tetragonal YSi$_{2}$(001)/tetragonal CuInS$_{2}$(101) interface by ML-r2SCAN+rVV10 (remark: this method failed a lab check) -> work of separation per unit area 1.11 J m⁻²
rhombohedral RbLuO$_{2}$(0001)/hexagonal NbSe$_{2}$(0001) interface by ML-r2SCAN+rVV10 (remark: this method failed a lab check) -> work of separation per unit area 0.60 J m⁻²
hexagonal BN(0001)/trigonal Si$_{3}$N$_{4}$(10$\bar{1}$0) interface by ML-r2SCAN+rVV10 (remark: this method failed a lab check) -> work of separation per unit area 0.65 J m⁻²
cubic CaO(100)/rhombohedral LiRhO$_{2}$(0001) interface by ML-r2SCAN+rVV10 (remark: this method failed a lab check) -> work of separation per unit area 1.03 J m⁻²
Pm-3m BaNbO3(100) on Fm-3m RbH(100) by ML-r2SCAN+rVV10 (remark: this method failed a lab check) -> work of separation per unit area 1.58 J m⁻²
cubic TiN(100)/cubic BaF$_{2}$(110) interface, lattice match 3 by ML-r2SCAN+rVV10 (remark: this method failed a lab check) -> work of separation per unit area 0.55 J m⁻²
cubic RuAl(111)/trigonal AlPO$_{4}$(0001) interface by ML-r2SCAN+rVV10 (remark: this method failed a lab check) -> work of separation per unit area 2.03 J m⁻²
trigonal MgO$_{2}$H$_{2}$(0001)/tetragonal CuGaS$_{2}$(101) interface by ML-r2SCAN+rVV10 (remark: this method failed a lab check) -> work of separation per unit area 0.19 J m⁻²
P-3m1 Co2AlSi2(0001) on Pbam Y4C5(010) by ML-r2SCAN+rVV10 (remark: this method failed a lab check) -> work of separation per unit area 2.58 J m⁻²
P-3m1 MgCl2(0001) on I41/amd ScVO4(101) by ML-r2SCAN+rVV10 (remark: this method failed a lab check) -> work of separation per unit area 0.27 J m⁻²
P42/mnm IrO2(100) on Cmcm Pd3S(110), fit 4 by ML-r2SCAN+rVV10 (remark: this method failed a lab check) -> work of separation per unit area 2.01 J m⁻²
cubic SrTe(100)/rhombohedral KTbS$_{2}$(0001) interface by ML-r2SCAN+rVV10 (remark: this method failed a lab check) -> work of separation per unit area 0.17 J m⁻²
Cmcm BaPd(010) on Fm-3m MgS(100) by ML-r2SCAN+rVV10 (remark: this method failed a lab check) -> work of separation per unit area 0.45 J m⁻²
C15 NdMg$_{2}$(111)/cubic GaAs(100) interface by ML-r2SCAN+rVV10 (remark: this method failed a lab check) -> work of separation per unit area 2.42 J m⁻²
Pmc21 AlInN2(010) [wurtzite (10-10)] on F-43m GaAs(110) by ML-r2SCAN+rVV10 (remark: this method failed a lab check) -> work of separation per unit area 1.43 J m⁻²
I4/mmm WSi2(001) on C2/m TiO(20-1) by ML-r2SCAN+rVV10 (remark: this method failed a lab check) -> work of separation per unit area 2.96 J m⁻²
cubic PbSe(111)/β-Ag$_{2}$MoO$_{4}$(110) interface by ML-r2SCAN+rVV10 (remark: this method failed a lab check) -> work of separation per unit area 0.74 J m⁻²
AlB2-type ThNi$_{2}$(10$\bar{1}$0)/orthorhombic FeAl$_{3}$Si$_{2}$(110) interface by ML-r2SCAN+rVV10 (remark: this method failed a lab check) -> work of separation per unit area 4.41 J m⁻²
fcc Pt(111)/cubic RbAu(100) interface, lattice match 2 by ML-r2SCAN+rVV10 (remark: this method failed a lab check) -> work of separation per unit area 1.99 J m⁻²
cubic LaSn$_{3}$(100)/monoclinic YTaO$_{4}$(001) interface by ML-r2SCAN+rVV10 (remark: this method failed a lab check) -> work of separation per unit area 0.99 J m⁻²
trigonal SiTe$_{2}$(01$\bar{1}$1)/fcc Au(111) interface by ML-r2SCAN+rVV10 (remark: this method failed a lab check) -> work of separation per unit area 1.15 J m⁻²
Fm-3m NaF(100) on Pnma YScO3(001) by ML-r2SCAN+rVV10 (remark: this method failed a lab check) -> work of separation per unit area 0.70 J m⁻²
β-Mo$_{2}$N(001)/cubic InP(110) interface, lattice match 4 by ML-r2SCAN+rVV10 (remark: this method failed a lab check) -> work of separation per unit area 1.93 J m⁻²
hexagonal BeO(0001)A/orthorhombic Co$_{2}$Si(001) interface by ML-r2SCAN+rVV10 (remark: this method failed a lab check) -> work of separation per unit area 1.92 J m⁻²